Rough figures, taken from calculations and perturbed at random.

The approximate r2SCAN (VASP, relaxed) number for the change in n-type Schottky barrier height of the Al-for-Ge substitution at plane 5, site 3 (3 Ge + 1 Si coordination) in a-Ti0.50(Si,Ge)0.50-on-Si0.5Ge0.5 contact sample 9 is about 0.92 eV.
Within approximate r2SCAN (VASP, relaxed), the change in n-type Schottky barrier height for Sb for Si in plane 2 (site 4, with 2 Ti and 3 Si as neighbours) at a contact of amorphous Ti0.50Si0.50 on Si, sample 23 comes to 0.00 eV.
For Sn substituting for Si in plane 4 (site 1, 4 Si neighbors) at the a-Hf0.50Si0.50/Si interface, sample 4, the change in n-type Schottky barrier height at the approximate r2SCAN (VASP, relaxed) level of theory is 0.08 eV.
For S_Ge at the a-Ti0.50(Si,Ge)0.50/Si0.5Ge0.5 contact (plane 3, site 5, 2 Ge + 2 Si neighbours, wide sample 7), approximate r2SCAN (VASP, relaxed) gives the change in n-type Schottky barrier height as -0.21 eV.
Property: change in n-type Schottky barrier height; system: substitutional Al on Si site 1 (2 Ge and 2 Si neighbors) in layer 4 of the a-Ti0.50(Si,Ge)0.50/Si0.5Ge0.5 interface (sample 14); approximate HSE06 + spin-orbit coupling value: about 0.75 eV.
System: the As-on-Si defect in atomic layer 4 (site 1, next to 4 Si atoms) of the Si/amorphous Ti0.50Si0.50 junction, wide sample 10; functional: approximate r2SCAN (VASP, relaxed); change in n-type Schottky barrier height: about -0.34 eV.
The approximate r2SCAN (VASP, relaxed, spin orbit: False) functional places the change in n-type Schottky barrier height for Sb for Si in plane 1 (site 4, with 2 Ti and 2 Si as neighbours) at a contact of amorphous Ti0.50Si0.50 on Si, sample 8 at about -0.32 eV.
Checked the approximate r2SCAN (VASP, relaxed) change in n-type Schottky barrier height for In_Si in the film at the a-Ti0.50Si0.50/Si interface (sample 15, site 4, neighbors: 6 Ti, 2 Si) and got about -0.19 eV.
Turning to the Sb dopant occupying the Ge position at site 1, next to 1 Ti and 4 Ge, within amorphous Ti0.33(Si,Ge)0.67 in contact with Si0.5Ge0.5 (sample 2), the approximate r2SCAN (VASP, unrelaxed) change in n-type Schottky barrier height amounts to -0.1 eV.
Based on approximate HSE06 + spin-orbit coupling, the change in n-type Schottky barrier height for C for Si in plane 4 (site 2, with 2 Ge and 2 Si as neighbours) at a contact of amorphous Ti0.62(Si,Ge)0.38 on Si0.5Ge0.5, sample 1 is estimated at 0.0 eV.
Question: For P substituting for Ge in plane 2 (site 1, 4 Ge neighbors) at the a-Ni0.50Ge0.50/Ge interface, sample 3, what is the change in n-type Schottky barrier height in approximate r2SCAN (VASP, relaxed)? Answer: -0.54 eV.
The approximate r2SCAN (VASP, relaxed) number for the change in n-type Schottky barrier height of Se for Si in plane 1 (site 1, with 1 Co and 3 Si as neighbours) at a contact of amorphous Co0.50Si0.50 on Si, sample 2 is about -0.53 eV.
For substitutional P on Si site 1 (3 Ge and 1 Si neighbors) in layer 3 of the a-Ti0.50(Si,Ge)0.50/Si0.5Ge0.5 interface (sample 7), we find the approximate HSE06 + spin-orbit coupling change in n-type Schottky barrier height to be -0.95 eV.
Here the change in n-type Schottky barrier height for the aluminum dopant occupying germanium site 2 in atomic plane 1, surrounded by 3 Ti, 2 Ge and 1 Si atoms, in sample 10 of the interface between Si0.5Ge0.5 and amorphous Ti0.50(Si,Ge)0.50 is given by approximate r2SCAN (Ansatz, unrelaxed, k points: 2) as about -0.05 eV.
The approximate HSE06 + spin-orbit coupling value of the change in n-type Schottky barrier height for P for Si in the film (site 1, with 3 Ti and 2 Si as neighbours) at a contact of amorphous Ti0.50Si0.50 on Si, sample 7 is 0.13 eV.
